Machine-learning estimates, not calculations

Crystal, Functional, Remark, Work of separation [J/m²]
P42/nmc HfO2(001)/I4/mmm Ca4P2O(001) junction, ML-estimated r2SCAN+rVV10, -, 0.94
Hf(0001) on B-terminated aluminium diboride-structured ScB2(0001), ML-estimated r2SCAN+rVV10, "this method has passed no lab check, and failed one on pairs that react", 7.79